At the ML-r2SCAN+rVV10 level, a-Zn0.64Si0.36O0.54N0.54 (remark: a learned potential made the glass) shows a mass per unit volume of 4.32 g/cm³.
At the ML-r2SCAN+rVV10 level, a-Si0.5W0.5O1.05N0.97 (remark: a learned potential made the glass) shows a mass per unit volume of 5.86 g/cm³.
According to ML-r2SCAN meta-GGA, Cu50Zr21Co14B15 metallic glass (at.%) (remark: a learned potential made the glass) has a mass per unit volume of 7.85 g/cm³.
According to ML-r2SCAN+rVV10, a-(HfO2)0.593(La2O3)0.235(TiO2)0.173 (remark: a learned potential made the glass) has a mass per unit volume of 7.41 g/cm³.
According to ML-r2SCAN+rVV10, a-Ge26Te41Se26S7 (at.%) (remark: a learned potential made the glass) has a mass per unit volume of 4.77 g/cm³.
At the ML-r2SCAN meta-GGA level, Ni72Ti21Zr7 metallic glass (at.%) (remark: a learned potential made the glass) shows a mass per unit volume of 7.88 g/cm³.
According to ML-r2SCAN+rVV10, a-As30Se3S67 (at.%) (remark: a learned potential made the glass) has a mass per unit volume of 2.88 g/cm³.
According to ML-r2SCAN+rVV10, a-Hf0.88Sc0.09Si0.03O1.19N0.51 (remark: a learned potential made the glass) has a mass per unit volume of 9.27 g/cm³.
At the ML-r2SCAN+rVV10 level, amorphous Sn49Zn20In17W14 oxide (remark: a learned potential made the glass) shows a mass per unit volume of 6.60 g/cm³.
According to ML-r2SCAN+rVV10, a-(SnO2)0.919(Ga2O3)0.081 (remark: a learned potential made the glass) has a mass per unit volume of 6.44 g/cm³.
At the ML-r2SCAN+rVV10 level, a-La28Ge40As32 (at.%) (remark: a learned potential made the glass) shows a mass per unit volume of 5.91 g/cm³.
According to ML-r2SCAN+rVV10, a-(ZnO)0.851(Ga2O3)0.149 (remark: a learned potential made the glass) has a mass per unit volume of 5.38 g/cm³.
According to ML-r2SCAN+rVV10, a-Ag19Ge17Te36Se28 (at.%) (remark: a learned potential made the glass) has a mass per unit volume of 5.90 g/cm³.
At the ML-r2SCAN+rVV10 level, a-B0.56Si0.4Al0.04O0.68N0.68 (remark: a learned potential made the glass) shows a mass per unit volume of 2.27 g/cm³.
At the ML-r2SCAN+rVV10 level, a-Hf0.75Zr0.19Al0.06O0.94N0.68 (remark: a learned potential made the glass) shows a mass per unit volume of 8.87 g/cm³.
At the ML-r2SCAN+rVV10 level, a-(TiO2)0.56(GeO2)0.341(La2O3)0.099 (remark: a learned potential made the glass) shows a mass per unit volume of 4.55 g/cm³.
At the ML-r2SCAN+rVV10 level, a-Ge29P34Se21S16 (at.%) (remark: a learned potential made the glass) shows a mass per unit volume of 3.66 g/cm³.
According to ML-r2SCAN+rVV10, a-Ba35Te65 (at.%) (remark: a learned potential made the glass) has a mass per unit volume of 5.39 g/cm³.
At the ML-r2SCAN+rVV10 level, amorphous Na55Si16S24Te5 (remark: a learned potential made the glass) shows a mass per unit volume of 2.89 g/cm³.
At the ML-r2SCAN+rVV10 level, amorphous Ge36Bi64 (remark: a learned potential made the glass) shows a mass per unit volume of 7.31 g/cm³.
According to ML-r2SCAN+rVV10, amorphous Si55N40Ti5 oxide (remark: a learned potential made the glass) has a mass per unit volume of 2.74 g/cm³.
At the ML-r2SCAN+rVV10 level, amorphous As53Se47 (remark: a learned potential made the glass) shows a mass per unit volume of 4.47 g/cm³.
According to ML-r2SCAN+rVV10, a-Ga23Sb12Te65 (at.%) (remark: a learned potential made the glass) has a mass per unit volume of 5.55 g/cm³.
According to ML-r2SCAN+rVV10, a-(P2O5)0.282(TiO2)0.538(HfO2)0.179 (remark: a learned potential made the glass) has a mass per unit volume of 3.82 g/cm³.
At the ML-r2SCAN+rVV10 level, a-Ge50Sb12Te17Se21 (at.%) (remark: a learned potential made the glass) shows a mass per unit volume of 5.28 g/cm³.
According to ML-r2SCAN+rVV10, amorphous Ta57Ge43 oxynitride with 22% N (remark: a learned potential made the glass) has a mass per unit volume of 6.66 g/cm³.
At the ML-r2SCAN+rVV10 level, a-Ge28Te41Se31 (at.%) (remark: a learned potential made the glass) shows a mass per unit volume of 4.89 g/cm³.
At the ML-r2SCAN+rVV10 level, a-Si0.78Sr0.14Al0.08O1.37N0.3 (remark: a learned potential made the glass) shows a mass per unit volume of 2.81 g/cm³.
At the ML-r2SCAN+rVV10 level, a-Ga0.68Ti0.32O1.13N0.36 (remark: a learned potential made the glass) shows a mass per unit volume of 4.81 g/cm³.
According to ML-r2SCAN meta-GGA, Fe56W8B36 metallic glass (at.%) (remark: a learned potential made the glass) has a mass per unit volume of 8.49 g/cm³.
At the ML-r2SCAN meta-GGA level, Fe66Nb4Ge16B14 metallic glass (at.%) (remark: a learned potential made the glass) shows a mass per unit volume of 7.57 g/cm³.
According to ML-r2SCAN+rVV10, amorphous Hf47Zr20La17Al16 oxide (remark: a learned potential made the glass) has a mass per unit volume of 7.25 g/cm³.